## monoclinic K3ReN3 [P2_1/c], point defect F_K
ML-r2SCAN with HSE06 band edges results
remark: further charges may be stable
transition level above valence band (0/-1): 1.08 eV